Estimated by a model fitted to DFT

Within surrogate HSE06, the Sb-Cl pair (Sb_Ga–Clᵢ) in monoclinic gallia (remark: shallow levels aren't counted) is found to have a transition level above valence band (+1/0) of 3.57 eV.
Interstitial Mn next to interstitial Na in monoclinic HfO2 (space group P21/c) was studied in estimated HSE06 (remark: shallow levels aren't counted), where its transition level above valence band (+4/+3) equals 1.82 eV.
Within estimated HSE06, the Mn-Si pair (MnAl–SiAl) in 2H-aluminum nitride (remark: shallow levels aren't counted) is found to have a transition level above valence band (+3/+2) of 0.03 eV.
Within ML-estimated HSE06, Ag on Ga's site next to Be on Ga's site in zinc-blende GaSb (space group F-43m) (remark: shallow levels aren't counted) is found to have a transition level above valence band (-2/-3) of 0.55 eV.
Al on Ce's site next to C on Ce's site in ceria (CeO2) (space group Fm-3m) was studied in ML-HSE06 (remark: shallow levels aren't counted), where its transition level above valence band (-1/-3) equals 3.06 eV.
Ge on Ga's site next to Sr on Ga's site in wurtzite GaN (space group P63mc) was studied in estimated HSE06 (remark: shallow levels aren't counted), where its transition level above valence band (+1/0) equals 0.36 eV.
Within estimated HSE06, the Au-P pair (AuSi–PGe) in zinc-blende SiGe (ordered alloy) (remark: shallow levels aren't counted) is found to have a transition level above valence band (-1/-2) of 1.06 eV.
Within ML-estimated HSE06, the Fe-Se pair (FeGa–SeP) in zinc-blende gallium(III) phosphide (space group F4̄3m) (remark: shallow levels aren't counted) is found to have a transition level above valence band (+1/0) of 0.3 eV.
The Lu-N pair (LuGe–NGe) in diamond-cubic germanium was studied in ML-estimated HSE06 (remark: shallow levels aren't counted), where its transition level above valence band (-1/-2) equals 0.64 eV.
Within surrogate HSE06, Se on O's site next to a vacancy of O in anatase TiO2 (space group I41/amd) (remark: shallow levels aren't counted) is found to have a transition level above valence band (+4/+2) of 1.76 eV.
Cd on Si's site next to Sc on Si's site in 4H-SiC (space group P63mc) was studied in estimated HSE06 (remark: shallow levels aren't counted), where its transition level above valence band (0/-1) equals 0.57 eV.
Within ML-predicted HSE06, the Cr-Mn pair (Crᵢ–Mnᵢ) in rhombohedral perovskite lanthanum aluminum oxide (remark: shallow levels aren't counted) is found to have a transition level above valence band (+7/+6) of 0.63 eV.
The Nb-Se pair (NbZr–SeO) in monoclinic zirconium oxide was studied in estimated HSE06 (remark: shallow levels aren't counted), where its transition level above valence band (+5/+3) equals 0.74 eV.
Within ML-HSE06, the P-N pair (P_Zn–Nᵢ) in zinc-blende ZnS (space group F4̄3m) (remark: shallow levels aren't counted) is found to have a transition level above valence band (0/-1) of 3.05 eV.
Within estimated HSE06, the Cl-Be pair (Cl_C–Beᵢ) in cubic diamond (carbon) (remark: shallow levels aren't counted) is found to have a transition level above valence band (+2/+1) of 2.18 eV.
Within surrogate HSE06, Na on In's site next to interstitial H in zinc-blende InP (space group F-43m) (remark: shallow levels aren't counted) is found to have a transition level above valence band (0/-1) of 0.13 eV.